Approximate values from a learned model for possibly hypothetical materials

[ML-r²SCAN+rVV10] film of orthorhombic CaTi2O4 (021) on cubic Ca2Nb2O7 (110) (remark: this method failed a lab check): work of separation W_sep = 1.8 J m-2
[ML-r²SCAN+rVV10] Ir (001)–rock salt-structured HfC (001) interface (remark: this method failed a lab check): work of separation W_sep = 3.9 J m-2